Estimates, from a fitted model

# ML-estimated energy gap [electronvolts]; ML-estimated volume per atom [Å³]; ML-estimated rigidity [GPa]
Pb3Br8O6 = 2.43, 23.9, 10.2
Na2LiVO4 = 3.72, 12.65, 25.5
Na2La2Sb2S9 = 2.05, 24.4, 17.3
Sr1.95Ba0.05PdO3 = 1.49, 15.14, 63
Ga2Se1.6Te1.4 = 1.60, 28.3, 19.1
As2Pt2S5 = 1.54, 20.6, 19.3
K2Sb0.3Bi0.7F5 = 4.74, 16.93, 15.2
Ag3Cl2O7Sb3 = 2.30, 15.97, 24.5
Ba1.714Sr0.05H2.529I = 3.08, 24.3, 17.0
LiPr3(ClO2)2 = 5.05, 16.78, 41.7
V2Pb4S6O21 = 3.06, 13.76, 21.3
Ba2MnSb2 = 0.69, 35.8, 18.5
Na3CaMnN3 = 1.02, 14.97, 33.4
Sr3S4 (I-43d, cubic) = 2.56, 25.7, 25.5
Cu2.07Zn1.06Ge0.86Si0.08As0.02Se4 = 1.44, 21.7, 28.2
Ge0.29Sn0.71O (Pnma, orthorhombic) = 1.56, 16.96, 29.8
C17.25O0.75H11Cl = 1.88, 10.42, 4.91
RbGd2Ag2.88Cu0.12Te5 = 1.14, 30.5, 16.9
NdTe2.89Ga9.11 = 0.68, 23.3, 26.3
BaSn0.08Ge1.92S5 = 3.12, 25.8, 16.4
Mg0.03Ti2Ca0.97H2O6 = 3.69, 10.64, 47.5
Na0.8K0.2GaO2 = 4.46, 13.55, 33.6
Ba2Sr2As2O = 1.21, 29.3, 27.4
SrMnV1.8P0.2Ag2O8 (C2/c, monoclinic) = 2.14, 13.50, 27.3
SbSeF (Pnma, orthorhombic) = 2.02, 22.6, 13.4
TiP2H4O5.4S3.6 = 2.41, 14.68, 11.6
Al0.85In0.15As0.8Sb0.2 = 1.75, 24.6, 36.2
CsCoAsS4 = 1.72, 26.5, 10.2
K3GaP2 = 1.48, 30.2, 10.6
K2Tb2Zr3O10 = 4.86, 14.26, 73
Ba2ZnTeS6 = 2.30, 26.2, 19.5
Ba3B6H2S13 = 3.66, 21.2, 13.3